# ML estimates for real and hypothetical materials (not simulated directly)

We ran ML-r²SCAN on Y2Si4BiSb (P4_2/m) and found that its small-sphere absorption in water over the 700–1350 nm range is 4.2 μm²/μm³. When Mg3Rh2Au (Cmmm) is calculated with ML-r²SCAN, the small-sphere absorption in water over the 700–1350 nm range is 4.6 μm²/μm³. When Ca4IrGa3 (Pmm2) is calculated with ML-r²SCAN, the small-sphere absorption in water over the 700–1350 nm range is 7.1 μm²/μm³. When La3Mg12Zn13Pt12 (C2/m) is calculated with ML-r²SCAN, the small-sphere absorption in water over the 700–1350 nm range is 3.8 μm²/μm³. When Zr2MoCu (Fm-3m) is calculated with ML-r²SCAN, the small-sphere absorption in water over the 700–1350 nm range is 3.8 μm²/μm³. When RhPtZnIn (F-43m) is calculated with ML-r²SCAN, the small-sphere absorption in water over the 700–1350 nm range is 7.6 μm²/μm³. When Mg8Ag2Co (C2/m) is calculated with ML-r²SCAN, the small-sphere absorption in water over the 700–1350 nm range is 3.3 μm²/μm³. When OMg9Rh2 (I41/amd) is calculated with ML-r²SCAN, the small-sphere absorption in water over the 700–1350 nm range is 5.6 μm²/μm³. When Y3Rh2Ga (P4/mmm) is calculated with ML-r²SCAN, the small-sphere absorption in water over the 700–1350 nm range is 6.2 μm²/μm³. When F2Fe3Pt4 (C2/m) is calculated with ML-r²SCAN, the small-sphere absorption in water over the 700–1350 nm range is 4.7 μm²/μm³. We ran ML-r²SCAN on Hf2CoP (P21/m) and found that its small-sphere absorption in water over the 700–1350 nm range is 6.2 μm²/μm³. We ran ML-r²SCAN on EuPd2Ge (Pmm2) and found that its small-sphere absorption in water over the 700–1350 nm range is 6.0 μm²/μm³.